Within ML-r2SCAN with HSE06's shift, a-Al$_{0.96}$Si$_{0.04}$O$_{0.623}$N$_{0.598}$ (remark: a learned potential made the glass; this method failed a lab check) is found to have an estimated Tauc gap of 4.2 eV.

Al$_{4}$Ge$_{33}$C$_{36}$ (P3m1) was studied in ML-r2SCAN meta-GGA, where its bulk modulus equals 194 GPa.

amorphous Sb79Sc21 oxide was studied in ML-r2SCAN+rVV10 (remark: a learned potential made the glass), where its density equals 5.4 g/cm³.

Within ML-r2SCAN meta-GGA, AlS$_{2}$BrO$_{8}$ (C2/m) is found to have a hole mass of 4 m_e.

the interface of Ga$_{0.1875}$In$_{0.8125}$As with Al$_{0.6875}$In$_{0.3125}$As, coherently strained to (001)-oriented GaAs was studied in ML-HSE06 + spin-orbit coupling (remark: this method failed a lab check), where its hole barrier from the first layer into the second equals 0.5 eV.

Eu$_{2}$Nd$_{3}$K$_{5}$O$_{10}$ (P2$_{1}$) was studied in ML-HSE06 hybrid DFT (remark: 4f levels left out), where its estimated band gap equals 3.4 eV.

Within ML-r2SCAN meta-GGA, copper dissolved at low concentration in zirconium (P6$_{3}$/mmc) is found to have a heat of solution from its element of 0.6 eV.

a-As$_{2}$Zr$_{2}$O$_{9}$ on top of 4H-SiC was studied in ML-r2SCAN with hybrid band edges (remark: a learned potential made the glass; this method failed a lab check), where its electron barrier equals 0.9 eV.

a-Si$_{57}$H$_{24}$N$_{19}$ (2.464 g/cc) was studied in ML-r2SCAN+rVV10 (remark: a learned potential made the glass), where its formation energy equals -0.2 eV/atom.

amorphous Mg0.8Ba0.2O1 on GaN was studied in ML-r2SCAN with hybrid band edges (remark: a learned potential made the glass; this method failed a lab check), where its electron barrier equals 1.2 eV.

Sc2NiPd5 (P2/c) was studied in ML-r2SCAN meta-GGA, where its energy of formation equals -0.7 eV per atom.

Within ML-r2SCAN+rVV10 with HSE06 band edges, RbCl(100) on top of Sr$_{2}$ZnN$_{2}$(001) is found to have a valence offset (film less substrate) of -4.7 eV.